Machine-learning estimates, not calculations

P-421c Pd4S(001) on Pnma SrGd2O4(001) by surrogate r2SCAN+rVV10 (remark: this method failed a lab check: work of separation) → work of separation W_sep 1.47 J/m2
P4/mmm Ba2Nb5O9(001) on Pm-3m Mg3NF3(100) by surrogate r2SCAN+rVV10 (remark: this method failed a lab check: work of separation) → work of separation W_sep 2.59 J/m2
SrPd2 (100) (Fd-3m) on ZnS (110) (F-43m) by surrogate r2SCAN+rVV10 (remark: this method failed a lab check: work of separation) → work of separation W_sep 1.31 J/m2
Ba3SiO5 (001) (I4/mcm) on La2Sn2O7 (100) (Fd-3m) by surrogate r2SCAN+rVV10 → work of separation W_sep 2.4 J/m2